Surrogate-model predictions

{"compound": "SiC", "space_group": "F-43m", "system": "Cd migration by the vacancy mechanism, 3C, on Si's site, paired with a vacancy of Si, charge -2", "method": "ML-estimated r²SCAN", "migration barrier [eV]": 4.19}
{"compound": "diamond-cubic Ge", "space_group": "Fd-3m", "system": "interstitial silicon (Si_i) diffusion, +2 charge state", "method": "ML-r²SCAN", "migration barrier [eV]": 1.18}
{"compound": "monoclinic ZrO2", "space_group": "P2_1/c", "system": "interstitial antimony (Sb_i) diffusion, +3 charge state", "method": "surrogate r²SCAN", "migration barrier [eV]": 2.37}